Surrogate-model predictions

When CaSnO3 (0001) [R-3] with a MoS2 (0001) [P63/mmc] overlayer is calculated with estimated r2SCAN+rVV10, the interface separation energy is 0.45 J/m2.
We ran estimated r2SCAN+rVV10 on Pnma Cr3C2(100) on F-43m GaP(110) (remark: this method failed a lab check: work of separation) and found that its interface separation energy is 2.77 J/m2.
We ran estimated r2SCAN+rVV10 on RbSmO2 (10-11) [R-3m] with a Bi2O2Se (112) [I4/mmm] overlayer and found that its interface separation energy is 0.88 J/m2.
We ran estimated r2SCAN+rVV10 on Ag2ZnSnS4 (103) [I-42m] with a VRh3 (100) [Pm-3m] overlayer (remark: this method failed a lab check: work of separation) and found that its interface separation energy is 3.16 J/m2.